Calculated results with some random noise added

Q: What does approximate HSE06 hybrid DFT give for the complex formed by Zr replacing Hf and Ta replacing Hf in monoclinic hafnium dioxide?
A: The acceptor ionization energy (0/-1) is 4.81 eV.

Task: estimate the approximate HSE06 hybrid DFT result for the complex formed by Mg replacing Si and As replacing Si in α-quartz silicon(IV) oxide (remark: As_Si–Mg_Si(-3) has rearranged away from the named sites; the host may rearrange around As_Si–Mg_Si(-3); As_Si–Mg_Si(-3) may not be converged).
Answer: transition level ε(-1/-3) measured from the VBM 6.69 eV

Q: What does approximate HSE06 hybrid DFT give for Ga on Zr's site next to Ta on Zr's site in monoclinic ZrO2 (P21/c)?
A: The Eb for Ga_Zr^{-1} + Ta_Zr^{+1} → (Ga_Zr–Ta_Zr)^{0} (positive if bound) is 0.51 eV.

Q: What does approximate HSE06 hybrid DFT give for the complex formed by Sc replacing Ga and Mg replacing Ga in α-gallium mononitride?
A: The Eb for Mg_Ga^{0} + Sc_Ga^{0} → (Mg_Ga–Sc_Ga)^{0} (positive if bound) is 0.32 eV.

Task: estimate the approximate HSE06 hybrid DFT result for B on C's site next to B on Si's site in 3C-SiC (F-43m).
Answer: Eb for EF at the VBM (positive if bound) 1.9 eV